crystal, method, remark, electron barrier from the first layer into the second [eV]
"In0.5Ga0.5As/GaAs0.375P0.625 heterojunction, strained to GaAs (110)", ML-HSE06 with spin–orbit coupling, this method failed a lab check, 0.5
"AlAs0.6875P0.3125/In0.75Ga0.25As0.5625P0.4375 heterojunction, strained to GaAs (110)", ML-HSE06 with spin–orbit coupling, this method failed a lab check, -0.3
"Zn0.0625Cd0.9375Se/AlAs0.5625Sb0.4375 heterojunction, strained to InP (110)", ML-HSE06 with spin–orbit coupling, this method failed a lab check, 1.0
"GaAs/Al0.0625Ga0.9375As0.375P0.625 heterojunction, strained to GaAs (001)", ML-HSE06 with spin–orbit coupling, this method failed a lab check, 0.2
"AlAs0.25P0.75/Ge heterojunction, strained to GaAs (110)", ML-HSE06 with spin–orbit coupling, this method failed a lab check, 0.2
"GaAs0.5Sb0.5/MgS0.125Se0.3125Te0.5625 heterojunction, strained to InP (001)", ML-HSE06 with spin–orbit coupling, this method failed a lab check, 0.7
In0.875Ga0.125As/Al0.3125Ga0.6875As on GaAs(110), ML-HSE06 with spin–orbit coupling, this method failed a lab check, 0.8
"In0.5625Al0.125Ga0.3125As/GaAs heterojunction, strained to GaAs (110)", ML-HSE06 with spin–orbit coupling, this method failed a lab check, 0.2
"In0.375Ga0.625As0.0625Sb0.9375/In0.5Al0.5As heterojunction, strained to GaSb (001)", ML-HSE06 with spin–orbit coupling, this method failed a lab check, -0.1
GaAs0.1875P0.8125/AlAs0.5625P0.4375 on Si0.75Ge0.25(001), ML-HSE06 with spin–orbit coupling, this method failed a lab check, -0.3
"In0.5625Ga0.4375As/Hg0.3125Mg0.6875S0.875Te0.125 heterojunction, strained to GaP (001)", ML-HSE06 with spin–orbit coupling, this method failed a lab check, 0.0
In0.625Ga0.375P/Al0.3125Ga0.6875As0.375Sb0.625 on InP(001), ML-HSE06 with spin–orbit coupling, this method failed a lab check, 0.4
"In0.5625Al0.4375P/In0.0625Al0.9375As0.9375Sb0.0625 heterojunction, strained to GaAs (110)", ML-HSE06 with spin–orbit coupling, this method failed a lab check, -0.1
In0.75Al0.25As0.5625P0.4375/AlAs on GaAs(001), ML-HSE06 with spin–orbit coupling, this method failed a lab check, 0.2
"Al0.5Ga0.5P/In0.125Al0.875P heterojunction, strained to In0.25Al0.75P (110)", ML-HSE06 with spin–orbit coupling, this method failed a lab check, -0.2
"Si0.90625Ge0.09375/Si0.28125Ge0.65625Sn0.0625 heterojunction, strained to GaP (110)", ML-HSE06 with spin–orbit coupling, this method failed a lab check, -0.1
"Si/Hg0.125Zn0.5Cd0.375S heterojunction, strained to GaAs (001)", ML-HSE06 with spin–orbit coupling, this method failed a lab check, 0.1
"In0.3125Ga0.6875Sb/InSb heterojunction, strained to AlSb (001)", ML-HSE06 with spin–orbit coupling, this method failed a lab check, 0.0
"In0.5625Ga0.4375As/In0.25Al0.75P heterojunction, strained to InP (001)", ML-HSE06 with spin–orbit coupling, this method failed a lab check, 0.5
"In0.75Ga0.25As/In0.0625Al0.4375Ga0.5As0.3125P0.6875 heterojunction, strained to GaSb (001)", ML-HSE06 with spin–orbit coupling, this method failed a lab check, 0.6
In0.25Ga0.75As0.3125Sb0.6875/Al0.375Ga0.625Sb on InAs(001), ML-HSE06 with spin–orbit coupling, this method failed a lab check, 0.7
In0.25Al0.5625Ga0.1875As/Al0.125Ga0.875As0.125Sb0.875 on GaSb(001), ML-HSE06 with spin–orbit coupling, this method failed a lab check, 0.2
"In0.3125Al0.6875As0.3125Sb0.6875/AlAs0.625Sb0.375 heterojunction, strained to AlAs0.25Sb0.75 (001)", ML-HSE06 with spin–orbit coupling, this method failed a lab check, -0.3
"GaN/Mg0.3125Zn0.6875O heterojunction, strained to Mg0.1875Zn0.8125O (0001)", ML-HSE06 with spin–orbit coupling, this method failed a lab check, 0.1